* CdₓZn₁₋ₓO (x = 0.125)/Mg₀.₂₅Cd₀.₁₂₅Zn₀.₆₂₅O interface, pseudomorphic on ZnO(0001): ML-HSE06+SOC (remark: this method failed a lab check) conduction band offset of Mg₀.₂₅Cd₀.₁₂₅Zn₀.₆₂₅O with respect to Cd₀.₁₂₅Zn₀.₈₇₅O 0.33 eV
* AlAs/In0.625Al0.375As0.1875P0.8125 on GaAs(001): ML-HSE06+SOC (remark: this method failed a lab check) conduction band offset of In₀.₆₂₅Al₀.₃₇₅As₀.₁₈₇₅P₀.₈₁₂₅ with respect to AlAs 0.13 eV
* InₓGa₁₋ₓAs (x = 0.8125)/AlₓGa₁₋ₓSb (x = 0.75) interface, pseudomorphic on Zn₀.₅₇₅Cd₀.₄₂₅Se(001): ML-HSE06+SOC (remark: this method failed a lab check) conduction band offset of Al₀.₇₅Ga₀.₂₅Sb with respect to In₀.₈₁₂₅Ga₀.₁₈₇₅As 0.94 eV
* InₓAl₁₋ₓP (x = 0.125)/ZnₓCd₁₋ₓS (x = 0.3125) interface, pseudomorphic on GaP(001): ML-HSE06+SOC (remark: this method failed a lab check) conduction band offset of Zn₀.₃₁₂₅Cd₀.₆₈₇₅S with respect to In₀.₁₂₅Al₀.₈₇₅P -0.29 eV
* GaAs₁₋ₓSbₓ (x = 0.6875)/Al₀.₁₂₅Ga₀.₈₇₅As₀.₁₈₇₅Sb₀.₈₁₂₅ interface, pseudomorphic on GaSb(001): ML-HSE06+SOC (remark: this method failed a lab check) conduction band offset of Al₀.₁₂₅Ga₀.₈₇₅As₀.₁₈₇₅Sb₀.₈₁₂₅ with respect to GaAs₀.₃₁₂₅Sb₀.₆₈₇₅ 0.22 eV
* Al₀.₃₇₅Ga₀.₆₂₅As₀.₈₇₅P₀.₁₂₅/In₀.₀₆₂₅Al₀.₄₃₇₅Ga₀.₅As₀.₃₇₅P₀.₆₂₅ interface, pseudomorphic on GaAs(001): ML-HSE06+SOC (remark: this method failed a lab check) conduction band offset of In₀.₀₆₂₅Al₀.₄₃₇₅Ga₀.₅As₀.₃₇₅P₀.₆₂₅ with respect to Al₀.₃₇₅Ga₀.₆₂₅As₀.₈₇₅P₀.₁₂₅ -0.21 eV
* Si₁₋ₓGeₓ (x = 0.09375)/Si₁₋ₓGeₓ (x = 0.875) interface, pseudomorphic on Si(001): ML-HSE06+SOC (remark: this method failed a lab check) conduction band offset of Si₀.₁₂₅Ge₀.₈₇₅ with respect to Si₀.₉₀₆₂₅Ge₀.₀₉₃₇₅ 0.30 eV
* Zn₀.₁₈₇₅Cd₀.₄₃₇₅Mg₀.₃₇₅S/ZnS₁₋ₓSeₓ (x = 0.9375) interface, pseudomorphic on ZnSe(001): ML-HSE06+SOC (remark: this method failed a lab check) conduction band offset of ZnS₀.₀₆₂₅Se₀.₉₃₇₅ with respect to Zn₀.₁₈₇₅Cd₀.₄₃₇₅Mg₀.₃₇₅S 0.24 eV
* InₓGa₁₋ₓSb (x = 0.1875)/In₀.₃₇₅Al₀.₃₇₅Ga₀.₂₅As₀.₅Sb₀.₅ interface, pseudomorphic on InP(110): ML-HSE06+SOC (remark: this method failed a lab check) conduction band offset of In₀.₃₇₅Al₀.₃₇₅Ga₀.₂₅As₀.₅Sb₀.₅ with respect to In₀.₁₈₇₅Ga₀.₈₁₂₅Sb 0.09 eV
* ZnₓCd₁₋ₓSe (x = 0.5)/Si₁₋ₓGeₓ (x = 0.1875) interface, pseudomorphic on InP(001): ML-HSE06+SOC (remark: this method failed a lab check) conduction band offset of Si₀.₈₁₂₅Ge₀.₁₈₇₅ with respect to Zn₀.₅Cd₀.₅Se -0.25 eV
* InₓGa₁₋ₓAs (x = 0.8125)/InₓGa₁₋ₓP (x = 0.8125) interface, pseudomorphic on GaAs(110): ML-HSE06+SOC (remark: this method failed a lab check) conduction band offset of In₀.₈₁₂₅Ga₀.₁₈₇₅P with respect to In₀.₈₁₂₅Ga₀.₁₈₇₅As 0.47 eV
* ZnₓMg₁₋ₓTe (x = 0.1875)/MgSe₁₋ₓTeₓ (x = 0.6875) interface, pseudomorphic on CdTe(001): ML-HSE06+SOC (remark: this method failed a lab check) conduction band offset of MgSe₀.₃₁₂₅Te₀.₆₈₇₅ with respect to Zn₀.₁₈₇₅Mg₀.₈₁₂₅Te -0.14 eV